ML estimates for materials that may not exist (not first-principles results).

amorphous Te-Ba-P-Se (12 at.% Ba, 8 at.% P and 7 at.% Se, balance Te) was studied in ML-r²SCAN with HSE06's shift (remark: a learned potential made the glass; this method failed a lab check), where its estimated Tauc-plot optical bandgap equals 0.7 eV.
Within ML-r²SCAN with HSE06's shift, amorphous aluminum bismuth titanium oxide (Al0.85Bi0.08Ti0.07O1.535) (remark: a learned potential made the glass; this method failed a lab check) is found to have an estimated Tauc-plot optical bandgap of 4.3 eV.
amorphous silicon indium aluminum oxide (In/(Si+In+Al) = 0.37, Al/(Si+In+Al) = 0.14) was studied in ML-r²SCAN with HSE06's shift (remark: a learned potential made the glass; this method failed a lab check), where its estimated Tauc-plot optical bandgap equals 3.9 eV.
amorphous Fe90B10 oxynitride with 33% N was studied in ML-r²SCAN with HSE06's shift (remark: a learned potential made the glass; this method failed a lab check), where its estimated Tauc-plot optical bandgap equals 3.1 eV.
amorphous zinc germanium tungsten phosphorus oxide (Ge/(Zn+Ge+W+P) = 0.18, W/(Zn+Ge+W+P) = 0.17, P/(Zn+Ge+W+P) = 0.06) was studied in ML-r²SCAN with HSE06's shift (remark: a learned potential made the glass; this method failed a lab check), where its estimated Tauc-plot optical bandgap equals 4.0 eV.
Within ML-r²SCAN with HSE06's shift, amorphous Se-Ge-P-In (15 at.% Ge, 7 at.% P and 7 at.% In, balance Se) (remark: a learned potential made the glass; this method failed a lab check) is found to have an estimated Tauc-plot optical bandgap of 1.6 eV.
amorphous Si-Ge-O (cation ratio Si:Ge = 51:49) was studied in ML-r²SCAN with HSE06's shift (remark: a learned potential made the glass; this method failed a lab check), where its estimated Tauc-plot optical bandgap equals 5.7 eV.
Within ML-r²SCAN with HSE06's shift, amorphous Sb36Se48Zn16 (remark: a learned potential made the glass; this method failed a lab check) is found to have an estimated Tauc-plot optical bandgap of 1.1 eV.
Within ML-r²SCAN with HSE06's shift, amorphous Se80Ge20 oxynitride with 45% N (remark: a learned potential made the glass; this method failed a lab check) is found to have an estimated Tauc-plot optical bandgap of 3.1 eV.
Within ML-r²SCAN with HSE06's shift, amorphous SiHfON (22.6 at.% Si, 14.4 at.% Hf, 40.9 at.% O and 22 at.% N) (remark: a learned potential made the glass; this method failed a lab check) is found to have an estimated Tauc-plot optical bandgap of 4.3 eV.
amorphous InBON (25.5 at.% In, 15.6 at.% B, 53.6 at.% O and 5.3 at.% N) was studied in ML-r²SCAN with HSE06's shift (remark: a learned potential made the glass; this method failed a lab check), where its estimated Tauc-plot optical bandgap equals 2.9 eV.
Within ML-r²SCAN with HSE06's shift, amorphous silicon aluminum calcium titanium oxide (Al/(Si+Al+Ca+Ti) = 0.16, Ca/(Si+Al+Ca+Ti) = 0.1, Ti/(Si+Al+Ca+Ti) = 0.07) (remark: a learned potential made the glass; this method failed a lab check) is found to have an estimated Tauc-plot optical bandgap of 4.8 eV.
amorphous boron strontium titanium lanthanum oxide (Sr/(B+Sr+Ti+La) = 0.2, Ti/(B+Sr+Ti+La) = 0.16, La/(B+Sr+Ti+La) = 0.04) was studied in ML-r²SCAN with HSE06's shift (remark: a learned potential made the glass; this method failed a lab check), where its estimated Tauc-plot optical bandgap equals 4.5 eV.
amorphous Se-Si-Ge-Te (36 at.% Si, 22 at.% Ge and 5 at.% Te, balance Se) was studied in ML-r²SCAN with HSE06's shift (remark: a learned potential made the glass; this method failed a lab check), where its estimated Tauc-plot optical bandgap equals 1.2 eV.
amorphous SiWON (36.5 at.% Si, 3.6 at.% W, 12 at.% O and 47.9 at.% N) was studied in ML-r²SCAN with HSE06's shift (remark: a learned potential made the glass; this method failed a lab check), where its estimated Tauc-plot optical bandgap equals 3.7 eV.
Within ML-r²SCAN with HSE06's shift, amorphous AlScON (41.3 at.% Al, 2.6 at.% Sc, 36.4 at.% O and 19.6 at.% N) (remark: a learned potential made the glass; this method failed a lab check) is found to have an estimated Tauc-plot optical bandgap of 4.5 eV.
Within ML-r²SCAN with HSE06's shift, amorphous tin gallium zinc oxide (Ga/(Sn+Ga+Zn) = 0.39, Zn/(Sn+Ga+Zn) = 0.08) (remark: a learned potential made the glass; this method failed a lab check) is found to have an estimated Tauc-plot optical bandgap of 2.5 eV.
amorphous Ni54Hf46 oxide was studied in ML-r²SCAN with HSE06's shift (remark: a learned potential made the glass; this method failed a lab check), where its estimated Tauc-plot optical bandgap equals 4.6 eV.
amorphous La-Bi-O (cation ratio La:Bi = 68:32) was studied in ML-r²SCAN with HSE06's shift (remark: a learned potential made the glass; this method failed a lab check), where its estimated Tauc-plot optical bandgap equals 3.4 eV.
amorphous niobium boron oxide (B/(Nb+B) = 0.49) was studied in ML-r²SCAN with HSE06's shift (remark: a learned potential made the glass; this method failed a lab check), where its estimated Tauc-plot optical bandgap equals 4.4 eV.
amorphous Si44Nb41Mg15 oxynitride with 55% N was studied in ML-r²SCAN with HSE06's shift (remark: a learned potential made the glass; this method failed a lab check), where its estimated Tauc-plot optical bandgap equals 3.2 eV.
amorphous Hf89Mg11 oxynitride with 26% N was studied in ML-r²SCAN with HSE06's shift (remark: a learned potential made the glass; this method failed a lab check), where its estimated Tauc-plot optical bandgap equals 3.8 eV.
amorphous La89Ba11 oxynitride with 10% N was studied in ML-r²SCAN with HSE06's shift (remark: a learned potential made the glass; this method failed a lab check), where its estimated Tauc-plot optical bandgap equals 3.2 eV.
Within ML-r²SCAN with HSE06's shift, amorphous Se-Si-Ge-W (18 at.% Si, 18 at.% Ge and 4 at.% W, balance Se) (remark: a learned potential made the glass; this method failed a lab check) is found to have an estimated Tauc-plot optical bandgap of 1.7 eV.
amorphous Hf84La8Ti8 oxide was studied in ML-r²SCAN with HSE06's shift (remark: a learned potential made the glass; this method failed a lab check), where its estimated Tauc-plot optical bandgap equals 4.5 eV.
amorphous lanthanum tantalum aluminum hafnium oxide (Ta/(La+Ta+Al+Hf) = 0.27, Al/(La+Ta+Al+Hf) = 0.15, Hf/(La+Ta+Al+Hf) = 0.04) was studied in ML-r²SCAN with HSE06's shift (remark: a learned potential made the glass; this method failed a lab check), where its estimated Tauc-plot optical bandgap equals 5.2 eV.
amorphous Ti42Al38Sr20 oxide was studied in ML-r²SCAN with HSE06's shift (remark: a learned potential made the glass; this method failed a lab check), where its estimated Tauc-plot optical bandgap equals 4.5 eV.
amorphous Se-Sb-Bi (37 at.% Sb and 7 at.% Bi, balance Se) was studied in ML-r²SCAN with HSE06's shift (remark: a learned potential made the glass; this method failed a lab check), where its estimated Tauc-plot optical bandgap equals 1.3 eV.
Within ML-r²SCAN with HSE06's shift, amorphous SiBaON (25.9 at.% Si, 18 at.% Ba, 29.2 at.% O and 27 at.% N) (remark: a learned potential made the glass; this method failed a lab check) is found to have an estimated Tauc-plot optical bandgap of 3.9 eV.
Within ML-r²SCAN with HSE06's shift, amorphous tantalum indium tungsten oxide (In/(Ta+In+W) = 0.23, W/(Ta+In+W) = 0.08) (remark: a learned potential made the glass; this method failed a lab check) is found to have an estimated Tauc-plot optical bandgap of 4.4 eV.
amorphous Ti47Al39P14 oxide was studied in ML-r²SCAN with HSE06's shift (remark: a learned potential made the glass; this method failed a lab check), where its estimated Tauc-plot optical bandgap equals 4.3 eV.
Within ML-r²SCAN with HSE06's shift, amorphous P-Si-S (32 at.% Si and 31 at.% S, balance P) (remark: a learned potential made the glass; this method failed a lab check) is found to have an estimated Tauc-plot optical bandgap of 2.0 eV.